# ML estimates for possibly hypothetical materials (not first-principles results)

With ML-r2SCAN meta-GGA, we obtain for Nb9Cr7 (Pmc21) a mean interband ε″ (800–2500 nm) of 49.0.
Calculations on LaRhGaGe2 (I-4m2) with ML-r2SCAN meta-GGA yield a mean interband ε″ (800–2500 nm) of 35.7.
Calculations on orthorhombic LaAuAl (Pnma) with ML-r2SCAN meta-GGA yield a mean interband ε″ (800–2500 nm) of 35.0.
Calculations on tetragonal TaCr₃Ga₆Mo₇W₃ (P4mm) with ML-r2SCAN meta-GGA yield a mean interband ε″ (800–2500 nm) of 40.1.
Calculations on SrAl4 (I4/mmm) with ML-r2SCAN meta-GGA yield a mean interband ε″ (800–2500 nm) of 21.4.
Calculations on ScCuPtZn (F-43m) with ML-r2SCAN meta-GGA yield a mean interband ε″ (800–2500 nm) of 37.6.
Calculations on monoclinic Zr₂ScMnAl₅Co₉ (P2/m) with ML-r2SCAN meta-GGA yield a mean interband ε″ (800–2500 nm) of 25.4.
Calculations on trigonal Al₅Ag₆Sn₅ (P3m1) with ML-r2SCAN meta-GGA yield a mean interband ε″ (800–2500 nm) of 79.1.
Calculations on Ag3Co6Ga2 (C2/m) with ML-r2SCAN meta-GGA yield a mean interband ε″ (800–2500 nm) of 39.9.
With ML-r2SCAN meta-GGA, we obtain for SiCoIn4 (I4/mcm) a mean interband ε″ (800–2500 nm) of 43.6.
Calculations on cubic Ba₃Rh₄Ga₄ (I-43m) with ML-r2SCAN meta-GGA yield a mean interband ε″ (800–2500 nm) of 35.5.
Calculations on tetragonal TaZn₂Al (P4/mmm) with ML-r2SCAN meta-GGA yield a mean interband ε″ (800–2500 nm) of 11.9.
Calculations on YIrTaSn2 (P21/m) with ML-r2SCAN meta-GGA yield a mean interband ε″ (800–2500 nm) of 25.7.
Calculations on tetragonal Ca₂MgPt₄Sn₃ (P-4m2) with ML-r2SCAN meta-GGA yield a mean interband ε″ (800–2500 nm) of 36.8.
With ML-r2SCAN+rVV10, we obtain for cubic Ca₃NiO (Pm-3m) a mean interband ε″ (800–2500 nm) of 9.5.
Calculations on monoclinic Ca₂GaSn (P2₁/m) with ML-r2SCAN meta-GGA yield a mean interband ε″ (800–2500 nm) of 8.2.
With ML-r2SCAN+rVV10, we obtain for orthorhombic La₂Y₂Si₃Se (Pmm2) a mean interband ε″ (800–2500 nm) of 22.0.
Calculations on tetragonal ScRu₂IrB (P4/mmm) with ML-r2SCAN meta-GGA yield a mean interband ε″ (800–2500 nm) of 19.8.
With ML-r2SCAN meta-GGA, we obtain for monoclinic YSn₁₁Si (C2/m) a mean interband ε″ (800–2500 nm) of 83.0.
Calculations on orthorhombic Ba₄SbONp (Cmcm) with ML-r2SCAN+rVV10 yield a mean interband ε″ (800–2500 nm) of 11.7.
Calculations on hexagonal Ti₆Bi₅Pd₅ (P-6m2) with ML-r2SCAN meta-GGA yield a mean interband ε″ (800–2500 nm) of 34.7.
With ML-r2SCAN meta-GGA, we obtain for tetragonal Y₂Cu₃AgGe₄ (P-4m2) a mean interband ε″ (800–2500 nm) of 30.8.
Calculations on CaPdZn (P-6m2) with ML-r2SCAN meta-GGA yield a mean interband ε″ (800–2500 nm) of 17.0.
With ML-r2SCAN meta-GGA, we obtain for tetragonal Ba₂Pd₃NiSb₄ (P-4m2) a mean interband ε″ (800–2500 nm) of 28.0.
With ML-r2SCAN meta-GGA, we obtain for orthorhombic Ce₃In₄P₄ (Immm) a mean interband ε″ (800–2500 nm) of 28.6.
With ML-r2SCAN meta-GGA, we obtain for hexagonal ZnGa₂P₂ (P6₃/mmc) a mean interband ε″ (800–2500 nm) of 0.3.
With ML-r2SCAN meta-GGA, we obtain for orthorhombic O₂RuAl₆ (Pbam) a mean interband ε″ (800–2500 nm) of 21.8.
Calculations on cubic Sc₃Pd (I-43m) with ML-r2SCAN meta-GGA yield a mean interband ε″ (800–2500 nm) of 34.1.
With ML-r2SCAN meta-GGA, we obtain for SrAg4F12 (Im-3m) a mean interband ε″ (800–2500 nm) of 10.1.
Calculations on rhombohedral Mg₂Co₃Ni (R-3m) with ML-r2SCAN meta-GGA yield a mean interband ε″ (800–2500 nm) of 39.1.
With ML-r2SCAN meta-GGA, we obtain for monoclinic MnCo₄Pd₅ (C2) a mean interband ε″ (800–2500 nm) of 39.5.
Calculations on CaLaAgTe (F-43m) with ML-r2SCAN meta-GGA yield a mean interband ε″ (800–2500 nm) of 19.5.